ML estimates for possibly hypothetical materials (not simulated directly):

Within ML-r2SCAN, a dilute S solute in In (space group I4/mmm) is found to have an enthalpy of solution from the pure element of 0.11 eV. Si0.6Al0.35La0.05O1.309N0.327 glass was studied in ML-r2SCAN (remark: a learned potential made the glass), where its estimated E_g including tail states equals 3.52 eV. the In0.1875Al0.625Ga0.1875As–Al0.6875Ga0.3125As heterointerface grown on InP(001) was studied in ML-HSE06 + spin-orbit coupling (remark: this method failed a lab check), where its conduction-band edge of Al0.6875Ga0.3125As above that of In0.1875Al0.625Ga0.1875As equals -0.01 eV. the (0001) Rb3YTa2O8 surface (space group P-3m1, #164) was studied in ML-r2SCAN, where its VBM depth below vacuum equals 6.06 eV.